These calculated values have been blurred a little, so none is exact.

Based on approximate DFT (r2SCAN), the minimum energy found with respect to the nearest pair for charge 0 and defect–defect distance 5.68 Å for the (B$_{Ge}$ + Bi$_{Ge}$) complex in Ge-I is estimated at about 0.1 eV.
Using approximate DFT (r2SCAN), we find that the minimum energy found with respect to the nearest pair for charge -1 and defect–defect distance 4.27 Å for the (N$_{O}$ + Ti$_{Zr}$) complex in m-ZrO$_2$ is about 0.30 eV.
This section concerns Ga on Mg's site next to N on O's site in MgO (Fm-3m), whose minimum energy found with respect to the nearest pair for charge 0 and defect–defect distance 4.7 Å in approximate DFT (r2SCAN) is about 1.01 eV.
Modelling the (Bi$_{Ge}$ + Bi$_{Ge}$) complex in diamond-cubic Ge with approximate DFT (r2SCAN), one finds that the minimum energy found with respect to the nearest pair for charge +2 and defect–defect distance 5.68 Å is about -0.2 eV.
For a system consisting of the (Ge$_{Al}$ + N$_{O}$) complex in α-Al$_2$O$_3$ (R-3c, no. 167), the approximate DFT (r2SCAN) minimum energy found with respect to the nearest pair for charge 0 and defect–defect distance 3.86 Å is about 1.06 eV.
Note that the approximate DFT (r2SCAN) minimum energy found with respect to the nearest pair for charge -1 and defect–defect distance 4.5 Å for C on O's site next to F on O's site in bixbyite In2O3 (Ia-3) is about 0.41 eV.
The approximate DFT (r2SCAN) prediction for the minimum energy found with respect to the nearest pair for charge -1 and defect–defect distance 4.54 Å of the (As$_{N}$ + Cd$_{Ga}$) complex in hexagonal GaN (remark: As_N–Cd_Ga can rearrange into a lower defect) is about -0.31 eV.
The approximate DFT (r2SCAN) prediction for the minimum energy found with respect to the nearest pair for charge -2 and defect–defect distance 4.37 Å of Zr on Al's site next to a vacancy of Al in wurtzite AlN (P63mc) is 1.07 eV.
Note that the approximate DFT (r2SCAN) minimum energy found with respect to the nearest pair for charge +1 and defect–defect distance 3.96 Å for the (Al$_{Zr}$ + V$_{O}$) complex in baddeleyite (ZrO$_2$) is about 0.8 eV.
Property: minimum energy found with respect to the nearest pair for charge +1 and defect–defect distance 3.61 Å; system: the (F$_{O}$ + Ge$_{Zr}$) complex in m-ZrO$_2$; approximate DFT (r2SCAN) value: about 0.23 eV.
Approximate DFT (r2SCAN) predicts the minimum energy found with respect to the nearest pair for charge -3 and defect–defect distance 4.49 Å for the (C$_{O}$ + Lu$_{Hf}$) complex in m-HfO$_2$ to be about -0.41 eV.
